Task: estimate the ML-r2SCAN result for Co2RhFe in No. 119.
Answer: absorption of a small sphere in water (400 to 700 nm) 11 μm²/μm³

Q: What does ML-r2SCAN give for LaYSn in No. 189?
A: The lowest plasmon is 12 eV.